# Values estimated by a neural network (not simulated directly)

Task: estimate the ML-r2SCAN+rVV10 result for the (100) cubic CuNiTe surface (F-43m).
Answer: electron work function 4.6 eV